A fitted model's guesses for known or invented materials.

ML-r2SCAN+rVV10 with HSE06 band edges run on monolayer BiOI on WSi2(110) (remark: this method failed a lab check) finished: n-type Schottky barrier height = -0.6 eV
ML-r2SCAN+rVV10 with HSE06 band edges run on Pt(111)–ML SnSe interface (remark: this method failed a lab check) finished: n-type Schottky barrier height = 0.9 eV
ML-r2SCAN+rVV10 with HSE06 band edges run on NiTe2–ML WSSe (Se side down) interface (remark: this method failed a lab check) finished: n-type Schottky barrier height = 1.2 eV
ML-r2SCAN+rVV10 with HSE06 band edges run on ZrSiSe–ML h-BN interface (remark: this method failed a lab check) finished: n-type Schottky barrier height = 3.8 eV
ML-r2SCAN+rVV10 with HSE06 band edges run on monolayer PdSe2 on Fe(100) (remark: this method failed a lab check) finished: n-type Schottky barrier height = 1.2 eV
ML-r2SCAN+rVV10 with HSE06 band edges run on HfN(100)–ML ZrS2 interface (remark: this method failed a lab check) finished: n-type Schottky barrier height = 0.3 eV
ML-r2SCAN+rVV10 with HSE06 band edges run on TiTe2–ML SnS interface (remark: this method failed a lab check) finished: n-type Schottky barrier height = 1.7 eV
ML-r2SCAN+rVV10 with HSE06 band edges run on monolayer GeS on HfSiS (remark: this method failed a lab check) finished: n-type Schottky barrier height = 1.5 eV
ML-r2SCAN+rVV10 with HSE06 band edges run on CuZn(110)–ML GaS interface (remark: this method failed a lab check) finished: n-type Schottky barrier height = 0.9 eV
ML-r2SCAN+rVV10 with HSE06 band edges run on HfTe2–ML WSSe (S side down) interface (remark: this method failed a lab check) finished: n-type Schottky barrier height = 0.8 eV
ML-r2SCAN+rVV10 with HSE06 band edges run on TiC(100)–ML ZrSe2 interface (remark: this method failed a lab check) finished: n-type Schottky barrier height = 0.3 eV
ML-r2SCAN+rVV10 with HSE06 band edges run on PtTe2–ML MoS2 interface (remark: this method failed a lab check) finished: n-type Schottky barrier height = 0.4 eV
ML-r2SCAN+rVV10 with HSE06 band edges run on Co(0001)–ML HfSe2 interface (remark: this method failed a lab check) finished: n-type Schottky barrier height = 0.2 eV
ML-r2SCAN+rVV10 with HSE06 band edges run on Ru(0001)–ML TiS3 interface (remark: this method failed a lab check) finished: n-type Schottky barrier height = 0.1 eV
ML-r2SCAN+rVV10 with HSE06 band edges run on NiSi2(111)–ML MoSi2N4 interface (remark: this method failed a lab check) finished: n-type Schottky barrier height = 0.8 eV
ML-r2SCAN+rVV10 with HSE06 band edges run on Ni(111)–ML MoSe2 interface (remark: this method failed a lab check) finished: n-type Schottky barrier height = 0.8 eV